## crystalline NbTaN2 on amorphous HfO2
ML-r²SCAN results
remark: a learned potential made the glass
rigid work of separation: 1.46 J m⁻²

## Ta₃Co–amorphous HfO₂ interface
ML-r²SCAN results
remark: a learned potential made the glass
rigid work of separation: 3.35 J m⁻²

## ZrSi–amorphous SiO₂ interface
ML-r²SCAN results
remark: a learned potential made the glass
rigid work of separation: 1.34 J m⁻²

## Tl3Co on amorphous HfSiO4
ML-r²SCAN results
remark: a learned potential made the glass
rigid work of separation: 0.27 J m⁻²